Crystal  Space group  Case  Theory  Result
Fm-3m ThN(110)/Fm-3m PbS(100) interface  -  -  ML-r2SCAN+rVV10  interface dipole potential -0.93 eV
InLaNi4  #65  -  ML-DFT-r2SCAN  transport spin polarization P_t 6 %
Lu2MgOZr  #123  -  ML-DFT-r2SCAN  interband part of Im ε(ω) at a photon energy of 0.75 eV 25.7
Li6Mn2S7  R3  -  ML-r2SCAN+U  estimated E_g (direct) 0.82 eV
NbNi3P3  #55  -  ML-r2SCAN+rVV10  volume-normalized absorption cross section of a small nanosphere in water (700–1350 nm) 5.47 μm²/μm³
AuGePt  #186  -  ML-DFT-r2SCAN  interband part of Im ε(ω) at a photon energy of 0.75 eV 38.2
Mg3MoO6  #148  -  ML-DFT-r2SCAN  estimated E_g (direct) 2.94 eV
ordered Mg0.75Cd0.25O  #47  at 300 K  ML-DFT-r2SCAN  percentage contribution of four-phonon processes to the scattering of heat-carrying phonons 10.9